Estimates, from a fitted model

ML-estimated bandgap [eV]:
Sn0.97B0.03O2, 3.87
InBe2CuTe4, 1.66
As2Se0.05Te2.95, 0.67
In1.74Ga0.26CuS3.5, 1.57
LiFeCr2O8, 1.53
Li0.9Zn0.5Ge1.5Ga0.1N3, 3.47
CuVNa2S4, 1.73
F0.08I0.92, 1.22
Ga4Zn3Se9, 2.44
Ag2In2La4Ge3Se16, 1.86
Na3MnAlSn3Se10, 1.84
La3.8Y0.2InCrO9, 2.96
Fe3As2O8, 2.45
AlN0.98P0.02, 5.86
Rb4Ge3BiSe7, 1.59
Cu1.5Ni0.5O, 2.15
VTmO3, 1.65
La3IrP7, 0.47
Cs2NbCuS4, 2.73
KCuSiSe3, 2.16
Ba0.99Eu0.01TiS3, 0.34
K3TeIO4, 3.68
NaSbSe1.92S0.08, 1.37
ZnYKS3 (Cmcm, orthorhombic), 3.31